Estimates, from a fitted model

# ML-estimated Debye temperature θ_D [kelvin]; ML-estimated Young's modulus [gigapascals]; ML-estimated thermal conductivity [W/(m K)]; ML-estimated formation energy [eV/at.]; ML-estimated polycrystalline bulk modulus [GPa]
RbLaAu: 117, 20.9, 9.4, -0.42, 16.6
V1.7Os0.3: 426, 201, 35.9, -0.21, 215
Ba5Ga4Bi5: 154, 47.3, 1.02, -0.76, 34.3
MnSb2: 246, 81, 9.4, -0.13, 49.2
PdCo2: 389, 200, 95, -0.02, 189
EuZn11: 325, 123, 25.1, -0.23, 75
Cs3Er3MnTe6S2: 144, 35.2, 0.64, -1.48, 25.2
SbMnGa: 250, 78, 9.8, -0.21, 47.9
CePt3Cl: 200, 109, 11.8, -1.14, 117
HfSe4: 186, 46.4, 1.85, -0.94, 32.7
Ag5TlP: 163, 59, 21.7, 0.03, 72
Ta2V2.4Si1.6: 391, 278, 14.7, -0.46, 200
Li3Cu2Si3SbO12: 519, 119, 3.67, -2.34, 87
KPtSi [P-62m]: 220, 62, 15.1, -0.54, 57
InFeRh2: 286, 163, 41.6, -0.37, 189
Sr8Ga16.63Si29.37: 362, 98, 10.7, -0.24, 72
La2Zr1.9Pt0.1O7: 504, 215, 1.78, -3.79, 169
Zn3Ni: 355, 131, 98, -0.23, 114
TmWN2 [Pnma]: 455, 368, 12.7, -1.24, 267
Ba0.89Ir4P11.25Si0.75 [Im-3]: 415, 225, 7.1, -0.73, 167
La2CoIr0.3Ti0.7O6: 404, 166, 2.05, -3.00, 158
YAg2Si2: 353, 142, 43.7, -0.42, 99
RbP2: 189, 20.2, 1.15, -0.48, 15.8
Rh0.7Ni0.3: 469, 312, 85, 0.01, 242